A fitted model's guesses for real and hypothetical materials

Be4Li2Os4S3Sc3 (101) (I4/mmm) / ML-DFT (r2SCAN) / surface energy 1.31 J/m²
film of hexagonal TaSi2 (0001) on rhombohedral CaPdF6 (12-32) / ML-r2SCAN+rVV10 (remark: this method failed a lab check) / work of separation 4.16 J/m²
ordered K0.625Na0.375Ta0.625Nb0.375O3 (P1), chlorine dopant on an oxygen site (ClO) / ML-hybrid DFT (HSE06) (remark: further charges may be stable) / transition level above valence band (0/-1) 3.69 eV
Be6BO6N (R3m) / ML-HSE06, on the structure from r2SCANh / electronic permittivity in HSE06 3.07
MgCu2-type ZrW2 (110) on top of bixbyite Gd2O3 (110), coincidence cell 2 / ML-r2SCAN+rVV10 with HSE06 band edges (remark: this method failed a lab check; 4f levels left out) / electron barrier 1.19 eV
IrNb/amorphous SiO2 / ML-DFT (r2SCAN) (remark: a learned potential made the glass) / unrelaxed work of separation 1.85 J/m²
ClInRa3S4 (Ima2), at 300 K / ML-r2SCAN+rVV10 / isotopically pure lattice thermal conductivity 0.71 W/(m K)
tetragonal ZrSiSe (001) on top of tetragonal Ag2BaGeS4 (100) / ML-r2SCAN+rVV10 with HSE06 band edges (remark: this method failed a lab check) / electron barrier 0.86 eV